Estimates from a network trained on simulations for possibly hypothetical materials (not simulated directly):

[ML-r2SCAN with hybrid band edges] a-Ta0.6Zr0.4O2.3/4H-SiC insulator-semiconductor interface (remark: a learned potential made the glass; this method failed a lab check): electron barrier = 0.33 eV
[ML-r2SCAN with hybrid band edges] a-SrZrO3/WS2 monolayer insulator-semiconductor interface (remark: a learned potential made the glass; this method failed a lab check): electron barrier = 3.16 eV
[ML-r2SCAN with hybrid band edges] amorphous AlTaO4 on monolayer WS2 (remark: a learned potential made the glass; this method failed a lab check): electron barrier = 1.15 eV
[ML-r2SCAN with hybrid band edges] amorphous Be0.8Mg0.2O1.2 on InGaAs2 (remark: a learned potential made the glass; this method failed a lab check): electron barrier = 3.72 eV
[ML-r2SCAN with hybrid band edges] amorphous Ba0.5Zr0.5O1.29N0.14 on 4H-SiC (remark: a learned potential made the glass; this method failed a lab check): electron barrier = 0.27 eV
[ML-r2SCAN with hybrid band edges] a-Mg0.8Sc0.2O0.94N0.1/4H-SiC insulator-semiconductor interface (remark: a learned potential made the glass; this method failed a lab check): electron barrier = -0.20 eV
[ML-r2SCAN with hybrid band edges] amorphous Al1O0.33N0.78 on Ge7Sn (remark: a learned potential made the glass; this method failed a lab check): electron barrier = 2.27 eV
[ML-r2SCAN with hybrid band edges, after melting in r2SCAN] a-GeO2/GaP insulator-semiconductor interface (remark: this method failed a lab check): electron barrier = 0.55 eV
[ML-r2SCAN with hybrid band edges] a-Si0.8Ti0.2O2/4H-SiC insulator-semiconductor interface (remark: a learned potential made the glass; this method failed a lab check): electron barrier = 1.52 eV
[ML-r2SCAN with hybrid band edges] a-Al0.8Ba0.2O1.4/InGaSb2 insulator-semiconductor interface (remark: a learned potential made the glass; this method failed a lab check): electron barrier = 3.04 eV
[ML-r2SCAN with hybrid band edges] a-TiSnO4/SiGe insulator-semiconductor interface (remark: a learned potential made the glass; this method failed a lab check): electron barrier = 0.24 eV
[ML-r2SCAN with hybrid band edges] a-B0.9Nb0.1O1.6/GaN insulator-semiconductor interface (remark: a learned potential made the glass; this method failed a lab check): electron barrier = 2.73 eV
[ML-r2SCAN with hybrid band edges] amorphous Ca2Ga2O5 on monolayer MoTe2 (remark: a learned potential made the glass; this method failed a lab check): electron barrier = 1.71 eV
[ML-r2SCAN with hybrid band edges] amorphous Er2Ge2O7 on 4H-SiC (remark: a learned potential made the glass; this method failed a lab check; 4f levels left out): electron barrier = 0.19 eV
[ML-r2SCAN with hybrid band edges] a-Dy0.7Mg0.3O1.35/GaN insulator-semiconductor interface (remark: a learned potential made the glass; this method failed a lab check; 4f levels left out): electron barrier = 1.24 eV
[ML-r2SCAN with hybrid band edges] a-Zn0.9Ga0.1O1.05/GaN insulator-semiconductor interface (remark: a learned potential made the glass; this method failed a lab check): electron barrier = -0.58 eV